Surrogate-model predictions for known or invented materials (not simulated directly):

* amorphous 42.2GeO₂·28.1ZnO·21.6WO₃·8.1Ga₂O₃: ML-r2SCAN+rVV10 (remark: a learned potential made the glass) mass density 5.05 g cm⁻³
* monoclinic ordered Ba₀.₂Ca₀.₈Se [C2/m], substitutional Li impurity at the Ca site (LiCa), in the growth that favours it most: ML-r2SCAN+rVV10 with HSE06 band edges (remark: further charges may be stable) formation energy with the Fermi level at midgap 0.11 eV